compound, functional, specific interfacial energy [J m-2]
CuTe on GaN(000-1), ML-r²SCAN, 1.47